{"compound": "HfIrSnO₆", "space_group": "#102", "method": "ML-HSE06", "estimated energy band gap [eV]": 1.70}
{"compound": "HfPt3 on amorphous HfO2", "method": "ML-r2SCAN", "remark": "a learned potential made the glass; this method failed a lab check", "WF_eff [eV]": 4.52}